These calculated values have been blurred a little, so none is exact

Within approximate HSE06, aluminum in place of one silicon atom next to a Ga_Si substitution in diamond cubic Si [Fd-3m] is found to have a E_B (neutral) of 0.51 eV.